Rough figures, taken from calculations and perturbed at random

We ran approximate HSE06 on the Be–Cu complex (Be<sub>Ga</sub>–Cu<sub>Ga</sub>) in zinc blende gallium arsenide [F-43m] and found that its transition level above valence band (0/-1) is -0.18 eV.